Task: estimate the ML-r2SCAN result for Zn and Ga on each other's sites in Ag8ZnGa2 (space group C2/m) (charge: 0).
Answer: total energy change on exchanging the positions of two nearby atoms -0.1 eV

Task: estimate the ML-r2SCAN result for orthorhombic Au5 Ba6 Pt1 (space group Cmmm, No. 65).
Answer: estimated E_g 0.0 eV

Q: What does ML-HSE06+SOC give for the junction between In0.0625Al0.5625Ga0.375As and Al0.0625Ga0.9375As, coherently strained to (001)-oriented GaAs (remark: this method failed a lab check)?
A: The E_c(second layer) - E_c(first layer) is -0.3 eV.

Q: What does ML-HSE06 give for monoclinic gadolinium sesquisulfide (space group P2_1/m, No. 11)?
A: The estimated E_g is 2.1 eV.

Task: estimate the ML-RPBE result for the (10-12) face of trigonal Al4 Ba1 O7 (space group P-31m, No. 162).
Answer: RPBE adsorption energy of O 1.6 eV

Task: estimate the ML-r2SCAN result for Sc4Ni2Zn (space group R-3m).
Answer: incompressibility 87 GPa

Q: What does ML-RPBE give for the (100) face of cubic O11 Sb3 Ti3 (space group Pn-3, No. 201)?
A: The RPBE adsorption energy of N is 1.8 eV.

Task: estimate the ML-r²SCAN+rVV10 result for amorphous Hf63La26Ba11 oxide (remark: a learned potential made the glass).
Answer: elastic modulus 103 GPa

Task: estimate the ML-r²SCAN+U result for the (001) surface of K2ScCrO4 (space group P2/m).
Answer: ionization potential (IP) 1.5 eV

Q: What does ML-r²SCAN with HSE06 band edges give for a Sc self-interstitial (Sc_i) in cubic scandium nitride (space group F-43m, No. 216) (remark: further charges may be stable)?
A: The (0/+1) charge transition level above the VBM is 3.3 eV.

Task: estimate the ML-r²SCAN+D4 result for the (001) surface of S2O3Br2 (space group P-1).
Answer: E_surf 0.1 J/m²

Q: What does ML-r²SCAN+rVV10 with HSE06 band edges give for hexagonal InGaO3(10-12) deposited on cubic SrTiO3(100)?
A: The E_v(film) - E_v(substrate) is -1.0 eV.

Task: estimate the ML-r2SCAN result for the (111) face of tetragonal Ag1 Ba2 O12 Ti4 Y1 (space group I4/mmm, No. 139).
Answer: E_surf 1.1 J/m²

Q: What does ML-r2SCAN give for RuRhSi2 (space group Cm)?
A: The bulk resistivity at room temperature is 29 uOhm cm.

Q: What does ML-HSE06 give for the (001) surface of K2MnBr6 (space group P21/c) (from the bulk band edges)?
A: The ionization potential (IP) is 7.0 eV.

Q: What does an ML model of the study of adsorption in HSE06+D4 (starting from r²SCAN's structures) give for the (120) surface of AgZn7 (space group Pmn21)?
A: The adsorption energy of hydrogen from HSE06 with the D4 dispersion correction is 0.2 eV.